Neural-network predictions for real and hypothetical materials:

Calculations on the In0.5625Al0.4375As0.4375P0.5625–InGaP (In content 25%) heterointerface on MgS(110) with ML-HSE06 with spin–orbit coupling (remark: this method failed a lab check) yield a hole barrier from In0.5625Al0.4375As0.4375P0.5625 into In0.25Ga0.75P of 0.10 eV.
Calculations on Sr2CaF6 [P-1] with ML-r2SCAN yield a CBM effective mass of 0.58 m₀.
With ML-HSE06, on the structure from B3LYP, we obtain for cubic sodium niobate a HSE06 electronic dielectric constant of 4.92.
Calculations on CsRbNi3Te2Se2 [#25] (at T = 300 K) with ML-r2SCAN yield a monoisotopic lattice thermal conductivity of 0.90 W/(m·K).
Calculations on Zn8OsAl6Ge9 [#2] with ML-r2SCAN yield a G of 40.0 GPa.
Calculations on CaZrNi2As2 [#194] with ML-r²SCAN+rVV10 yield a formation energy from the elements of -0.98 eV atom⁻¹.
Calculations on O18H10MnN6Ni [#58] with ML-r²SCAN+rVV10 yield a G of 13.0 GPa.
With ML-r²SCAN+D3, we obtain for amorphous Ge30Sb19S43Se8 (remark: a learned potential made the glass) an energy of formation of -0.15 eV atom⁻¹.